# Estimates from a network trained on simulations (not first-principles results)

amorphous Al70Ni14Bi16 by ML-r2SCAN (remark: a learned potential made the glass; the modulus is about 15% above a fully relaxed glass's) -> elastic modulus 77 GPa
amorphous 39.7Al2O3-25.6Ga2O3-34.7SnO2 (mol%) by ML-r2SCAN+rVV10 (remark: a learned potential made the glass) -> elastic modulus 143 GPa